Calculated results with some random noise added

A complex of substitutional La on the Hf sublattice and Ta at a Hf site in monoclinic HfO2 was studied in approximate HSE06, where its binding energy with pair and constituents neutral equals 4.1 eV.

Within approximate HSE06, the N_O-N_O pair in sapphire (Al2O3) (remark: N_O–N_O(+4) may not be converged; the host may rearrange around N_O–N_O(+3); the host may rearrange around N_O–N_O(+4)) is found to have a E(+4/+3) − E_VBM of 0.43 eV.